# Values estimated by a neural network for materials that may not exist (not calculations)

| Formula | Symmetry | System | Theory | Remark | Result |
|---|---|---|---|---|---|
| Na2BiNbO6 | P21/c | neutral O vacancy (VO), O-rich | ML-r2SCAN | - | E_form 1.48 eV |
| Pb(OH)Br | C2/m | - | ML-HSE06 | - | optical dielectric constant 4.55 |
| CuZn(110)/TiO2-terminated BaTiO3(001) stack | - | - | ML-r²SCAN+rVV10 with HSE06 band edges | - | Schottky barrier height for electrons 0.04 eV |
| Ho2O2S | P-3m1 | - | ML-r²SCAN+rVV10 | 4f levels left out | predicted bandgap 3.39 eV |
| tetragonal BaS3(100)/orthorhombic K2S3(110) interface | - | - | ML-r²SCAN+rVV10 | this method failed a lab check | work of separation 0.44 J m-2 |
| tetragonal BaTe2(100) with a hexagonal LaGa2(10-12) overlayer | - | - | ML-r²SCAN+rVV10 with HSE06 band edges | this method failed a lab check | Schottky barrier height for electrons 0.58 eV |
| Tl(0001) on C-ended Ti3AlC(111) (antiperovskite structure) | - | - | ML-r²SCAN+rVV10 | this method failed a lab check | work of separation 1.58 J m-2 |
| K2ThSe3 | C2/m | - | ML-r²SCAN+rVV10 | - | predicted bandgap 2.94 eV |
| In2SiO5 | C2/c | neutral O vacancy (VO), O-rich | ML-r2SCAN | - | E_form 4.47 eV |
| Zr5Si3C2 | P63/mmc | - | ML-r2SCAN | - | predicted bandgap 0.00 eV |
| K3ZrTl2Cd2F13 | P42/nmc | - | ML-r2SCAN | - | conduction-band effective mass 0.98 mₑ |
| Cr3Sb5O16 | Cc | - | ML-r2SCAN | - | formation enthalpy -1.78 eV atom⁻¹ |
| C16H13BrN2O4S | P-1 | - | ML-r²SCAN+rVV10 | without LO-TO splitting | highest optical phonon frequency at Γ 3140 cm^-1 |
| AgAlTe2 | Ibam | Al vacancy | ML-HSE06 | further charges may be stable | E(0/-) - E_VBM 0.30 eV |
| Rb2TeSe3 | P21/c | neutral Se vacancy, Se-rich | ML-r2SCAN | - | E_form 0.92 eV |
| Sr39LaCu15CdO64 | P1 | - | ML-r²SCAN+U | - | rigidity modulus 52 GPa |